Estimates for ideal, clean interfaces

Crystal & Theory & Remark & Interfacial work of separation [J/m2] \\
\hline
InTe(111)/Bi₂O₂Se(101) & surrogate r²SCAN+rVV10 & this method failed a lab check: work of separation & 0.56 \\
Nb₃Pt(110)/SrGa₄(103) & surrogate r²SCAN+rVV10 & - & 3.08 \\